Rough figures, taken from calculations and perturbed at random.

For oxygen at the nitrogen position (ON) in beta-trisilicon tetranitride (P6_3/m) (remark: the host may rearrange around O_N(-1)), we find the approximate HSE06 charge-state transition level (1+/1−) under the CBM to be about 1.68 eV.
System: phosphorus at the silicon position complexed with a silicon-on-hafnium antisite defect (PSi–SiHf) in hafnium(IV) silicate (I4_1/amd) (remark: P_Si–Si_Hf(-4) may not be converged; P_Si–Si_Hf(-5) can rearrange into a lower defect; P_Si–Si_Hf(-5) may not be converged; the host may rearrange around P_Si–Si_Hf(-4)); functional: approximate HSE06; charge-state transition level (4−/5−) under the CBM: about 1.2 eV.
In the case of niobium at the titanium position complexed with yttrium at the titanium position (NbTi–YTi) in anatase (titanium(IV) oxide), the charge-state transition level (1+/0) under the CBM from approximate HSE06 is about 2.77 eV.
Turning to Ge on Ga's site next to Ti on Ga's site in β-Ga2O3 (C2/m), the approximate HSE06 charge-state transition level (2+/1+) under the CBM amounts to about 1.26 eV.
For the charge-state transition level (1+/0) under the CBM for substitutional gallium complexed with the nickel interstitial (Ga_{Si}–Ni_{i}) in elemental silicon (remark: at or just beyond a band edge in HSE06), the approximate HSE06 value is 1.78 eV.
Q: What is the approximate HSE06 charge-state transition level (0/1−) under the CBM for C on Si's site next to Cl on C's site in 4H-SiC (P63mc) (remark: C_Si–Cl_C(-1) can rearrange into a lower defect; C_Si–Cl_C can rearrange into a lower defect)? A: about 0.25 eV.
As for N on C's site next to a vacancy of C in 3C-SiC (F-43m), the charge-state transition level (2+/1+) under the CBM with approximate HSE06 comes out at about 1.4 eV.
The approximate HSE06 functional places the charge-state transition level (2+/0) under the CBM for As on Si's site next to interstitial Cl in diamond cubic Si (Fd-3m) at 1.17 eV.
Using approximate HSE06, we find that the charge-state transition level (1+/0) under the CBM for titanium at the hafnium position complexed with yttrium at the hafnium position (TiHf–YHf) in monoclinic hafnium dioxide (remark: the host may rearrange around Ti_Hf–Y_Hf(+1)) is about 5.23 eV.
Checked the approximate HSE06 charge-state transition level (1−/2−) under the CBM for Mo on W's site next to a vacancy of W in 2H-WSe2 (P63/mmc) and got about 0.53 eV.
For oxygen at the fluorine position complexed with the hydrogen interstitial (O_{F}–H_{i}) in calcium difluoride (Fm-3m), we find the approximate HSE06 charge-state transition level (1+/0) under the CBM to be 7.37 eV.
We consider boron at the silicon position complexed with carbon at the oxygen position (BSi–CO) in α-quartz silicon(IV) oxide (remark: B_Si–C_O(+3) may not be converged; the host may rearrange around B_Si–C_O(+3)), for which the approximate HSE06 charge-state transition level (3+/1+) under the CBM is 6.1 eV.
Approximate HSE06 predicts the charge-state transition level (1+/0) under the CBM for As on Si's site next to C on O's site in α-quartz SiO2 (P3221) (remark: As_Si–C_O(+1) can rearrange into a lower defect; As_Si–C_O can rearrange into a lower defect) to be 4.55 eV.
For the charge-state transition level (1−/2−) under the CBM for Al on Si's site next to La on Zr's site in ZrSiO4 (I41/amd), the approximate HSE06 value is 6.14 eV.
